These calculated values have been blurred a little, so none is exact

formula, space group, case, theory, remark, result
monoclinic HfO2, P21/c, Lu on Hf's site next to Sn on Hf's site, approximate HSE06, -, "pair binding energy (positive if bound) for n-type limit, EF = Ec -0.52 eV"
monoclinic ordered Hf₀.₅Zr₀.₅O₂, Pc, "Vac(Hf)–Ta(Hf) center, alloy with ordered site occupancy", approximate HSE06, Ta_Hf–v_Hf(-5) may not be converged; v_Hf can rearrange into a lower defect, pair binding energy (positive if bound) for Ta(Hf) (q = -1) + Vac(Hf) (q = -4) → (Ta(Hf)-Vac(Hf)) (q = -5) 0.04 eV
wurtzite GaN, P6₃mc, Li(Ga)–F(N) center, approximate HSE06, -, E(+1/0) - E_VBM 0.69 eV
wurtzite AlN, P6₃mc, Nᵢ–O(N) center, approximate HSE06, the host may rearrange around O_N–N_i(+1), E(+1/0) - E_VBM 1.21 eV